Approximate values: calculated results with some random noise added.

Turning to a TiAl(101) coating on rock salt-type LiF(001), the approximate r²SCAN+rVV10 with HSE06 band edges φ_Bn amounts to 4.9 eV.
If you need the φ_Bn for TiSi on Si(001), with segregated Mo (remark: this method failed its lab check), approximate r²SCAN with HSE06 band edges gives 0.5 eV.
Checked the approximate r²SCAN+rVV10 with HSE06 band edges φ_Bn for Ga(010) on LiNbO3(11−20) (lithium niobate structure) and got 0.65 eV.
For the φ_Bn of P63/mmc CrSb(10-10) on I41/a SrZnF4(101) (remark: this method failed a lab check: a barrier's change between two metals on one substrate), approximate r²SCAN+rVV10 with HSE06 band edges yields about 3.0 eV.
The φ_Bn obtained with approximate r²SCAN+rVV10 with HSE06 band edges for a Mo(110) coating on lithiophosphate-type Li3PO4(110) is about 4.35 eV.
Using approximate r²SCAN with HSE06 band edges, we find that the φ_Bn for MoPt2Si3 on CdZnTe2(110) (remark: this method failed its lab check) is about 0.66 eV.
Density functional theory with approximate r²SCAN+rVV10 with HSE06 band edges puts the φ_Bn for Nb6C5(11-1) on a cubic HfO2(111) substrate (remark: this method failed a lab check: a barrier's change between two metals on one substrate) at 1.73 eV.
Q: What is the approximate r²SCAN with HSE06 band edges φ_Bn for TaRh3 deposited on GaAs(100) (remark: this method failed its lab check)? A: about 0.71 eV.
The approximate r²SCAN+rVV10 with HSE06 band edges prediction for the φ_Bn of a Ru(0001) coating on HfO2(111) (baddeleyite type) is 2.03 eV.
Our approximate r²SCAN+rVV10 with HSE06 band edges estimate of the φ_Bn for LaRh2(100) on a Sr2ZnN2(001) substrate (remark: this method failed a lab check: a barrier's change between two metals on one substrate) is -0.1 eV.
